Calculated results with some random noise added

According to approximate DFT-HSE06, the complex formed by a substitutional S dopant and a substitutional Sn dopant (SC–SnC) in diamond (C) has an Eb for S_C^{+} + Sn_C^{0} ⇌ (S_C–Sn_C)^{+} (positive = bound) of -1.04 eV. According to approximate DFT-HSE06, the complex formed by Zn at the Sn position and H at an interstitial site (Zn_Sn–H_i) in rutile SnO2 in P42/mnm, tetragonal has an Eb for neutral pair from neutral constituents (positive = bound) of 3.31 eV.